Rough figures, taken from calculations and perturbed at random

crystal	symmetry	system	functional	remark	result
Hf0.5Zr0.5O2 in hafnia's polar orthorhombic form, with Hf and Zr in alternate (001) planes	-	complex of La substituting for Zr and Mg substituting for Hf	approximate HSE06	the host may rearrange around La_Zr–Mg_Hf(+1); the host may rearrange around Mg_Hf(+1); a lower state of Mg_Hf(+1) may be missing	pair binding energy (La_Zr(0) + Mg_Hf(+1) → La_Zr–Mg_Hf(+1)) 1.84 eV
monoclinic HfO2	P21/c	Sr substituting for Hf next to Ta at a Hf site	approximate HSE06	-	complex binding energy for total charge -3 -0.53 eV